According to ML-r2SCAN, Co2PtGe (I-4m2) (remark: without LO-TO splitting) has a top zone-centre optical mode of 237 cm-1.